- tetragonal ordered Al₂CSe₀.₅S₀.₅ (I-4): ML-r²SCAN vibrational free energy (298 K) 48 meV/atom
- hexagonal BiNiS₇Y₃ (P6₃): ML-r²SCAN vibrational free energy (298 K) -15 meV/atom
- orthorhombic Ca₂LaS₃ (Immm): ML-r²SCAN vibrational free energy (298 K) -12 meV/atom
- cubic CCl₃LiN₂Sr₂ (Fd-3m): ML-r²SCAN vibrational free energy (298 K) 13 meV/atom
- Ba2CoNbO6 (Fm-3m): ML-r2SCAN+U vibrational free energy (298 K) 32 meV/atom
- Na2BTeO4F3 (P-1): ML-r²SCAN vibrational free energy (298 K) 44 meV/atom
- monoclinic CaO₆PtSr₂ (P2₁/c): ML-r²SCAN vibrational free energy (298 K) 21 meV/atom
- tetragonal Bi₂Co₃Ge₃Rh₂Sr₅ (P4/nmm): ML-r2SCAN+rVV10 vibrational free energy (298 K) -40 meV/atom
- rhombohedral AlBi₂Zn (R3m): ML-r2SCAN+rVV10 vibrational free energy (298 K) -55 meV/atom
- OsSe2 (Pnnm): ML-r²SCAN vibrational free energy (298 K) -5 meV/atom
- tetragonal Nb₂₁S₈ (I4/m): ML-r²SCAN vibrational free energy (298 K) -2 meV/atom
- orthorhombic F₃K₂NdO₄S (Pbcn): ML-r2SCAN+U vibrational free energy (298 K) 26 meV/atom
- SbCa2 (P6/mmm): ML-r²SCAN vibrational free energy (298 K) -42 meV/atom
- monoclinic La₄O₂₁Pa₄Se₃Sr₈ (P2₁/c): ML-r²SCAN vibrational free energy (298 K) 2 meV/atom
- orthorhombic CaO₅Zn₄ (Cmcm): ML-r²SCAN vibrational free energy (298 K) 24 meV/atom
- NASICON-type KO₁₂P₃Zr₂: ML-r²SCAN vibrational free energy (298 K) 60 meV/atom